These calculated values have been blurred a little, so none is exact.

Turning to thallium occupying Ge or Si lattice sites at the interface of germanium on (110)-oriented silicon (incorporated dose: 1.59x10^14 at/cm2), the approximate r²SCAN segregation energy (from the interior of Si) amounts to -0.34 eV.
When F hopping between interstitial positions in rhombohedral lanthanum aluminate (+1 charge state) (remark: r2SCAN's barrier changed by +0.34 eV from the smaller supercell to the larger, so it may not be converged in the cell's size; At the highest saddle the closed shell isn't the lowest electronic state) is treated with approximate HSE, the migration barrier (within the (0 0 1) plane) is about 2.19 eV.
As for a complex of an O-on-N antisite defect and a vacancy on the N sublattice in disilicon dinitride oxide (Si$_{2}$N$_{2}$O) (Cmc2$_{1}$, No. 36) (remark: O_N–v_N(-4) may not be converged; at or just beyond a band edge in HSE06), the transition level above valence band (-2/-4) with approximate PBE0 comes out at about 7.8 eV.
Approximate r²SCAN puts the migration barrier (along [0 0 1]) for vanadium hopping between interstitial positions in rutile germanium dioxide (+2 charge state, unpaired electrons: 3) at 1.17 eV.
With approximate HSE, the binding energy (positive if they attract) (between neutral defects) for Be on Ga's site next to a vacancy of As in CuAu-I ordered InGaAs2 (P-4m2, an ordered alloy) is 0.9 eV.
The table lists the approximate HSE binding energy (positive if they attract) (between neutral defects) for a complex of a substitutional Li impurity at the Be site and a substitutional Li impurity at the Be site in wurtzite beryllium oxide as about 0.28 eV.
For Fe hopping between interstitial positions in 3C-silicon carbide (+2 charge state) (remark: At the highest saddle the closed shell isn't the lowest electronic state; If the spin changes on the way, to 4 unpaired electrons, the barrier in r2SCAN could be as low as 2.76 eV; If the spin changes on the way, to 4 unpaired electrons, the barrier in HSE06 could be as low as 2.55 eV; If the spin changes on the way, to 2 unpaired electrons, the barrier in r2SCAN in the smaller cell could be as low as 2.86 eV), the migration barrier (in all three dimensions) expected from approximate HSE is 3.72 eV.
Applied to Cu as an interstitial at the interface of Si0.5Ge0.5 on Si(001) (1.69×10¹⁴ per cm²) (remark: another sort of site lies lower; the alloy is an ordered stand-in), approximate HSE gives the energy relative to the main interface site (as an interstitial, in the interface) as about 0.0 eV.
The approximate HSE result for the binding energy (positive if they attract) (between neutral defects) of a complex of a substitutional Y impurity at the Zr site and a vacancy on the O sublattice in monoclinic zirconia (P2$_{1}$/c, No. 14) is about 3.9 eV.
The shift of the electron barrier for a-Ti$_{0.33}$Si$_{0.67}$/Si (contact sample 2, dopant: Al_Si, plane 3, site 4, NN: 4 Si), according to approximate r²SCAN (VASP, relaxed), is 0.64 eV.
With approximate r²SCAN+rVV10 with HSE06 band edges, the hole barrier from the lower sheet into the upper for 1L-InSe/1L-BiITe (remark: this method failed a lab check: barrier for holes) is about 0.4 eV.
